Output of a DFT surrogate for known or invented materials (not first-principles results).

Zn5BeSe2S10 in Cc, monoclinic by ML-r²SCAN and r²SCAN+rVV10 -> static dielectric constant κ 10.2
PdAcCsO3 in C2/m, monoclinic by ML-DFT (r2SCAN) -> static dielectric constant κ 13.6